Estimates only: a machine-learned model predicted what each named method would give, and no value below is a calculation or measurement. Some random noise has been added.

Note that the ML-predicted hybrid DFT (HSE06) binding energy of the added interstitial for the defect in diamond-cubic Ge (Fd-3m) made by adding a single Na interstitial to a monovacancy with four As substituted in its first shell (remark: all defects neutral) is about 1.7 eV.
Modelling Cl on Ge's site next to Nb on Ge's site in diamond-cubic Ge (Fd-3m) with ML-predicted hybrid DFT (HSE06), one finds that the E_b (> 0 is attractive) for neutral defects is 1.5 eV.
The entry for substitutional molybdenum neighboring cobalt in an interstitial position in Si records the ML-predicted hybrid DFT (HSE06) complex binding energy (energy released on pairing) for neutral defects as 1.7 eV.
For vanadium incorporated on the Ge sublattice complexed with P incorporated on the Si sublattice in zinc-blende Si0.5Ge0.5 (ordered alloy phase), the binding energy (neutral pair from neutral constituents, positive means attraction) expected from ML-predicted hybrid DFT (HSE06) is 1.1 eV.
The ML-predicted hybrid DFT (HSE06) number for the trap binding energy (last interstitial only, all species neutral, positive if trapped) of the Pd interstitial trapped by the Si3V complex in α-germanium is 3.70 eV.
The short answer is that the ML-predicted hybrid DFT (HSE06) total association energy (energy released when the vacancy and all dopants come together, all species neutral) for a vacancy decorated with one Zn and two Bi on adjacent substitutional sites in Ge is 4.5 eV.
Going by ML-predicted hybrid DFT (HSE06), the E_b (neutral defects, > 0 is attractive) for a Mn–Mg defect pair (Mn_i–Mg_Si) in elemental silicon should be about 2.01 eV.
With the ML-predicted hybrid DFT (HSE06) functional, the sequential binding energy (energy with which the preformed neutral cluster holds one further neutral interstitial) for a monovacancy with three Ga substituted in its first shell in diamond-cubic Ge after capturing the B interstitial works out to 5.06 eV.
For the Sc–Au complex (ScSi–AuSi) in Si, we find the ML-predicted hybrid DFT (HSE06) pair binding energy (energy cost of separating the pair) for neutral defects to be about 1.5 eV.
The complex binding energy (energy cost of separating the pair) for neutral pair from neutral constituents that ML-predicted hybrid DFT (HSE06) assigns to substitutional Cd on the Ge site paired with substitutional Pd on the Ge site (Cd(Ge)–Pd(Ge)) in zinc-blende GeSi (an ordered alloy) is about 0.60 eV.
